Surrogate-model predictions

HfO2 [Pca21], Al on Hf's site next to Sr on Hf's site | ML-estimated HSE06 | complex binding energy for (Al(Hf)-Sr(Hf))[-] formed from Al(Hf)[-] + Sr(Hf)[0] (positive = bound): 1.49 eV
α-Al2O3 [R-3c], Li on Al's site next to interstitial O | ML-HSE06 | complex binding energy for (Li(Al)-Oᵢ)[2+] formed from Li(Al)[+] + Oᵢ[+] (positive = bound): 1.48 eV
4H-CSi, P substituting for Si complexed with As substituting for C | estimated HSE06 | complex binding energy for (As(C)-P(Si))[2+] formed from As(C)[+] + P(Si)[+] (positive = bound): -0.42 eV
beta-Ga₂O₃, Mn at an interstitial site complexed with C substituting for O | estimated HSE06 (remark: shallow levels aren't counted) | charge-state transition level (3+/2+) referenced to the VBM: 1.79 eV
wurtzite GaN [P6₃mc, hexagonal], Y substituting for Ga complexed with Ca substituting for Ga | ML-predicted HSE06 (remark: shallow levels aren't counted) | charge-state transition level (+/0) referenced to the VBM: 0.11 eV
zinc-blende Si₀.₅Ge₀.₅, Li at an interstitial site complexed with O substituting for Si, ordered mixed crystal | estimated HSE06 | complex binding energy for (O(Si)-Liᵢ)[0] formed from O(Si)[-] + Liᵢ[+] (positive = bound): 1.14 eV